Sc3O4F [#63]
functional: ML-r²SCAN
low-frequency dielectric constant: 13

a-Se67Nb29Ta4
functional: ML-r2SCAN with HSE06's shift
remark: a learned potential made the glass; this method failed a lab check
estimated Tauc gap energy E_T: 1.8 eV